Surrogate-model predictions

Compound; Space group; System; Theory; Remark; Result
rutile SnO2; -; defect pair of Ta on the Sn site and W on the Sn site; ML-estimated HSE06; shallow levels aren't counted; transition level above valence band (+2/+1) 2.32 eV
monoclinic HfO2; P21/c; Hf on O's site next to Ti on Hf's site; estimated HSE06; shallow levels aren't counted; transition level above valence band (+6/+4) 2.13 eV
zinc-blende GaAs; -; As-vacancy-assisted migration of As-site O, charge state -2; ML-predicted r²SCAN; -; migration barrier 2.69 eV
4H-SiC; P63mc; Sc on C's site next to interstitial N; ML-predicted HSE06; shallow levels aren't counted; transition level above valence band (0/-1) 2.38 eV
alpha-Al2O3; R-3c; defect pair of Fe on the Al site and N on the O site; ML-HSE06; -; binding energy (positive if they attract) (Fe_Al(0) + N_O(0) → Fe_Al–N_O(0)) 0.58 eV
zircon-type HfSiO4; -; diffusion of interstitial Re, charge state +2; estimated HSE06; -; migration barrier 1.09 eV
zinc-blende BAs; -; defect pair of Br on the As site and Cl in an interstitial position; ML-predicted HSE06; shallow levels aren't counted; transition level above valence band (0/-1) 1.7 eV
diamond-cubic Ge; Fd-3m; defect pair of a substitutional Al dopant and a substitutional Zn dopant; surrogate HSE06; shallow levels aren't counted; transition level above valence band (-2/-3) 0.52 eV
diamond-cubic Si; -; diffusion of interstitial Zr, charge state +4; ML-predicted r²SCAN; -; migration barrier 1.75 eV
rutile GeO2; P42/mnm; Ag on Ge's site next to Zr on Ge's site; surrogate HSE06; -; binding energy (positive if they attract) (Fermi level at mid-gap) 0.29 eV
molybdenite (MoS2); P6_3/mmc; defect pair of Cl on the S site and Si on the S site; surrogate HSE06; -; binding energy (positive if they attract) (Cl_S(+1) + Si_S(-1) → Cl_S–Si_S(0)) 0.58 eV
rhombohedral LaAlO3; -; diffusion of interstitial Au, charge state +2; estimated HSE06; -; migration barrier 1.86 eV
monoclinic ZrO2; -; defect pair of Ge on the Zr site and N in an interstitial position; estimated HSE06; shallow levels aren't counted; transition level above valence band (+3/+2) 1.36 eV
wurtzite ZnO; -; Zn-vacancy-assisted migration of Zn-site In, charge state -1; surrogate r²SCAN; -; migration barrier 1.21 eV
beta-Si3N4; -; defect pair of a Si-on-N antisite and Mn in an interstitial position; ML-HSE06; -; binding energy (positive if they attract) (Si_N(-1) + Mn_i(0) → Si_N–Mn_i(-1)) 0.93 eV
beta-Ga2O3; -; defect pair of S on the O site and Cr in an interstitial position; ML-predicted HSE06; shallow levels aren't counted; transition level above valence band (+5/+4) 0.98 eV
hexagonal BN; -; defect pair of the B vacancy and Co in an interstitial position; estimated HSE06; -; binding energy (positive if they attract) (Fermi level at the valence band's top) 3.25 eV
alpha-quartz SiO2; P3221; Nb on Si's site next to Sr on Si's site; estimated HSE06; -; binding energy (positive if they attract) (Nb_Si(0) + Sr_Si(-2) → Nb_Si–Sr_Si(-2)) 0.47 eV
cubic Y2O3; Ia-3; defect pair of P on the O site and the Y vacancy; surrogate HSE06; shallow levels aren't counted; transition level above valence band (-2/-3) 3.88 eV
CuAu-I ordered In0.5Ga0.5As; P-4m2; defect pair of N on the As site and Nb on the Ga site, compositionally ordered alloy; surrogate HSE06; shallow levels aren't counted; transition level above valence band (+2/0) 0.13 eV
alpha-GaN; -; defect pair of F on the N site and interstitial N; ML-HSE06; shallow levels aren't counted; transition level below conduction band (+2/+1) 2.88 eV
orthorhombic Si2N2O; -; diffusion of interstitial Al, charge state -1; ML-predicted r²SCAN; -; migration barrier 1.45 eV
fluorite-type CaF2; -; diffusion of interstitial N, charge state -3; ML-predicted r²SCAN; -; migration barrier 1.42 eV
diamond (C); -; defect pair of a substitutional Sn dopant and Cr in an interstitial position; ML-estimated HSE06; -; binding energy (positive if they attract) (Fermi level at mid-gap) 0.69 eV
anatase TiO2; -; defect pair of Cl on the O site and Sn on the Ti site; ML-predicted HSE06; shallow levels aren't counted; transition level below conduction band (+3/+1) 2.59 eV
Cu2O; Pn-3m; defect pair of Ca on the Cu site and Re on the Cu site; ML-HSE06; -; binding energy (positive if they attract) (Ca_Cu(-1) + Re_Cu(+1) → Ca_Cu–Re_Cu(0)) 0.89 eV
SiGe; F-43m; Fe migration by the interstitial mechanism, ordered zinc-blende, charge +2; ML-r²SCAN; -; migration barrier 0.68 eV
ordered Hf0.5Zr0.5O2; Pc; defect pair of Mg on the Zr site and W on the Zr site, compositionally ordered alloy; ML-estimated HSE06; -; binding energy (positive if they attract) (Mg_Zr(-2) + W_Zr(0) → Mg_Zr–W_Zr(-2)) 0.07 eV
zinc-blende ZnTe; -; Zn-vacancy-assisted migration of Zn-site Be, charge state -2; estimated HSE06; -; migration barrier 1.54 eV
zinc-blende ZnS; F-43m; defect pair of Mg on the Zn site and the S vacancy; ML-HSE06; -; binding energy (positive if they attract) (Mg_Zn(0) + v_S(+2) → Mg_Zn–v_S(+2)) 0.07 eV
wurtzite BeO; -; Be-vacancy-assisted migration of Be-site Fe, charge state -4; ML-predicted r²SCAN; -; migration barrier 1.96 eV
NiSi; Pnma; In migration by the vacancy mechanism, orthorhombic, on Si's site, paired with a vacancy of Si; estimated r²SCAN; -; migration barrier 1.94 eV